Estimates from a network trained on simulations for possibly hypothetical materials.

ML-r²SCAN+rVV10 run on Ta6ScCl18 (space group No. 148) finished: average electron effective mass = 18 m_e
ML-r²SCAN+rVV10 run on AlGeSe3 (space group No. 148) finished: average electron effective mass = 0.22 m_e